Approximate values: calculated results with some random noise added.

Method: approximate HSE; property: metastable (-1/-2) CTL above the VBM; structure: the O_N-P_Si associate in beta-Si3N4; value: about 4.1 eV.
If you need the ΔEv (La2SiO5 relative to InGaSb2) for P21/c La2SiO5(010) on P-4m2 InGaSb2(100) [zincblende (110)], approximate r2SCAN+rVV10 with HSE06 band edges gives -3.76 eV.
We consider the W_Hf-V_O associate in HfZrO4 (Pc, #7, ordered alloy structure), for which the approximate PBE0 (+3/+2) CTL above the VBM is 3.89 eV.
Within the approximate HSE06 + SOC approximation, the ΔEv (AlAs relative to In0.25Ga0.75P) for the aluminum arsenide/InGaP (In fraction 0.25) heterojunction, coherently strained to (001)-oriented GaAs takes the value about -0.3 eV.
The value we adopt for the approximate r2SCAN+rVV10 with HSE06 band edges ΔEc (MoTeSe relative to CdPSe3) of a MoTeSe/CdPSe3 heterobilayer is -1.10 eV.
The short answer is that the approximate r2SCAN+rVV10 with HSE06 band edges ΔEc (Mo0.5W0.5Se2 relative to CdI2) for a Mo0.5W0.5Se2/cadmium iodide heterobilayer is about -0.11 eV.
Within approximate r²SCAN, the minimum energy found with respect to the nearest pair for charge -2 and defect–defect distance 4.55 Å for the N_O-N_O associate in zircon-type ZrSiO4 comes to 0.1 eV.
Within approximate HSE, the binding energy of the complex for Fermi level at the valence band maximum (positive means attraction) for the Mg_Ga-Si_Ga associate in wurtzite GaN (P63mc, #186) comes to 0.3 eV.
When diffusion of interstitial carbon in rutile TiO2 (P42/mnm, #136, net charge +4) is treated with approximate r²SCAN, the upper bound to the energy barrier for migration in three dimensions is about 1.89 eV.
Approximate r²SCAN predicts the migration energy for two-dimensional diffusion in the (0 0 1) plane for diffusion of interstitial helium in 4H-SiC (P63mc, #186, net charge 0) to be 2.3 eV.
Within the approximate r2SCAN+rVV10 with HSE06 band edges approximation, the electron barrier height for gold(111) on corundum-structured gallium oxide (01−12) takes the value about 2.0 eV.
What does approximate HSE give for the metastable acceptor ionization energy (0/-1) of the Ge_Al-Si_Al associate in 2H-AlN? 5.21 eV.
With exchange and correlation described by approximate r2SCAN+rVV10, the work of separation for Pm-3m ZrRh3(110) on P-4m2 AlGaAs2(100) [zincblende (110)] (remark: this method failed a lab check: work of separation) is 4.1 J/m2.
